Surrogate-model predictions:

| Crystal | Theory | Remark | W_sep (unrelaxed) [J/m^2] |
|---|---|---|---|
| Tc₃Ca deposited on a-Al₂O₃ | ML-r2SCAN | a learned potential made the glass | 2.22 |
| Bi₃Fe deposited on a-ZrO₂ | ML-r2SCAN | a learned potential made the glass | 0.18 |
| crystalline Ti₃TaC₄ deposited on a-HfO₂ | ML-r2SCAN | a learned potential made the glass | 1.60 |
| FeBe deposited on a-SiO₂ | ML-r2SCAN | a learned potential made the glass | 1.76 |
| AuFe deposited on a-ZrO₂ | ML-r2SCAN | a learned potential made the glass | 0.86 |
| Ni₃Y deposited on a-HfO₂, with 4.5 O/nm² at the interface | ML-r2SCAN | a learned potential made the glass | 3.54 |
| crystalline ScTi deposited on a-HfO₂ | ML-r2SCAN | a learned potential made the glass | 4.55 |
| largely disordered CaZr deposited on a-ZrO₂, with 2 O/nm² at the interface | ML-r2SCAN | a learned potential made the glass | 4.35 |
| Ca3Ni on amorphous Al2O3 | ML-r2SCAN | a learned potential made the glass | 2.52 |
| Ta₃Ag deposited on a-Al₂O₃ | ML-r2SCAN | a learned potential made the glass | 1.54 |
| crystalline MoTi deposited on a-Al₂O₃, with 7 O/nm² at the interface | ML-r2SCAN | a learned potential made the glass | 2.36 |
| crystalline Ta₃V deposited on a-Al₂O₃ | ML-r2SCAN | a learned potential made the glass | 3.38 |
| largely disordered CrTi on amorphous Al2O3 with 4.5 O/nm² between them | ML-r2SCAN | a learned potential made the glass | 3.15 |
| crystalline IrC deposited on a-HfSiO₄, with 4.5 O/nm² at the interface | ML-r2SCAN | a learned potential made the glass | 1.55 |
| Fe3Zr on amorphous HfSiO4 | ML-r2SCAN | a learned potential made the glass | 2.22 |
| Os3Pt on amorphous HfO2 with 4.5 O/nm² between them | ML-r2SCAN | a learned potential made the glass | 2.19 |